Machine-learning estimates, not calculations

Within ML-estimated HSE06, a Na–O defect pair (Naᵢ–O_N) in boron nitride (F4̄3m) (remark: shallow levels aren't counted) is found to have a transition level above valence band (+1/0) of 3.84 eV.
A Sn–Al defect pair (Sn_Si–Al_Si) in hafnium(IV) silicate (I4₁/amd) was studied in ML-predicted HSE06 (remark: shallow levels aren't counted), where its transition level above valence band (+2/+1) equals 0.03 eV.
Within ML-predicted HSE06, a Te–F defect pair (Te_O–F_O) in quartz (silicon(IV) oxide) (P3₂21) (remark: shallow levels aren't counted) is found to have a transition level above valence band (+1/-1) of 4.98 eV.
Within ML-estimated HSE06, a Cd–As defect pair (Cd_Hf–As_O) in baddeleyite-type hafnium(IV) oxide (remark: shallow levels aren't counted) is found to have a transition level above valence band (-1/-2) of 3.06 eV.
Within ML-estimated HSE06, a H–Ta defect pair (Hᵢ–Ta_Sc) in C-type scandium sesquioxide (remark: shallow levels aren't counted) is found to have a transition level above valence band (-1/-2) of 5.65 eV.
A Ta–Al defect pair (Ta_Zr–Al_Zr) in zircon (ZrSiO₄) was studied in surrogate HSE06 (remark: shallow levels aren't counted), where its transition level above valence band (-1/-2) equals 6.09 eV.
Within ML-estimated HSE06, a F–Cu defect pair (Fᵢ–Cuᵢ) in bixbyite diindium trioxide (Ia3̄) (remark: shallow levels aren't counted) is found to have a transition level above valence band (+2/+1) of 0.59 eV.
Within surrogate HSE06, N on F's site next to interstitial C in CaF2 (Fm-3m) (remark: shallow levels aren't counted) is found to have a transition level above valence band (+2/+1) of 3.34 eV.